palladium diantimonide–c-BN(001) interface | ML-r²SCAN | interfacial energy 5.07 J/m^2
dirhodium phosphide–silicon(001) interface | ML-r²SCAN | interfacial energy 0.29 J/m^2
VZn3 on CdS(0001) | ML-r²SCAN | interfacial energy 0.44 J/m^2
RhSn2–germanium(111) interface | ML-r²SCAN | interfacial energy 0.64 J/m^2
tungsten diboride–InGaAs2(110) interface | ML-r²SCAN | interfacial energy 1.80 J/m^2
ZrIr2 on ZnSe(001) | ML-r²SCAN | interfacial energy 0.69 J/m^2
ZrCr2–silicon(111) interface, with interfacial As | ML-r²SCAN | interfacial energy -0.42 J/m^2
Hf5Si3–silicon(110) interface | ML-r²SCAN | interfacial energy 0.98 J/m^2
Er3Si5 on Ga2AsP(110) | ML-r²SCAN | interfacial energy -0.07 J/m^2
Nb2Se3–AlGaN2(0001) interface | ML-r²SCAN | interfacial energy 1.40 J/m^2
manganese antimonide–InGaAs2(110) interface | ML-r²SCAN | interfacial energy 1.48 J/m^2
WNi4–gallium arsenide (110) interface | ML-r²SCAN | interfacial energy 0.93 J/m^2
NbPt2–aluminum nitride (0001) interface | ML-r²SCAN | interfacial energy 2.35 J/m^2
osmium dioxide–AlGaN2(000-1) interface | ML-r²SCAN | interfacial energy -2.26 J/m^2
CoZn13–3C-SiC(001) interface | ML-r²SCAN | interfacial energy 1.76 J/m^2
CaAg–germanium(110) interface | ML-r²SCAN | interfacial energy -0.48 J/m^2
AuPb2–germanium(001) interface | ML-r²SCAN | interfacial energy 0.62 J/m^2
ScPd–CdZnTe2(110) interface | ML-r²SCAN | interfacial energy 0.03 J/m^2
Ni2B on InP(001) | ML-r²SCAN | interfacial energy 0.96 J/m^2
LaSe on BP(001) | ML-r²SCAN | interfacial energy 0.81 J/m^2
ruthenium aluminide–InGaAs2(001) interface | ML-r²SCAN | interfacial energy 1.02 J/m^2
CaAg on SiGe(001) | ML-r²SCAN | interfacial energy -0.31 J/m^2
zirconium tritelluride–In2AsP(001) interface | ML-r²SCAN | interfacial energy 0.37 J/m^2
PdTe on InAs(001) | ML-r²SCAN | interfacial energy 0.58 J/m^2